# Output of a DFT surrogate (not first-principles results)

We ran ML-r²SCAN+rVV10 with HSE06 band edges on single-layer BiOBr supported on ZrTe$_2$ (remark: this method failed a lab check) and found that its electron barrier is 0.1 eV.

We ran ML-r2SCAN meta-GGA on crystalline W3Lu on amorphous Al2O3 with 7 O/nm² between them (remark: a learned potential made the glass; this method failed a lab check) and found that its effective work function is 3.8 eV.

We ran ML-r²SCAN+rVV10 on the (010) surface of Cu$_2$PbSnS$_4$ [Pc, no. 7] and found that its ionization potential is 4.9 eV.

When the (112) surface of Rb$_4$SeS$_5$ [Pmc2$_1$, no. 26] (from the bulk band edges) is calculated with ML-HSE06 hybrid DFT, the ionization potential is 4.3 eV.

When CaAgVO(PO$_4$)$_2$ [Pnma, no. 62] is calculated with ML-r²SCAN+U (remark: without LO-TO splitting), the top optical phonon is 1215 cm⁻¹.

We ran ML-r2SCAN meta-GGA on LiAuAg2 [Fm-3m] and found that its shear modulus is 22 GPa.

When ScIn$_3$ deposited on CdS(000$\bar{1}$) is calculated with ML-r2SCAN meta-GGA, the interface energy is -0.7 J/m².

We ran ML-r2SCAN meta-GGA on BaCu$_2$S$_2$ [I4/mmm, no. 139] (remark: without LO-TO splitting) and found that its top optical phonon is 277 cm⁻¹.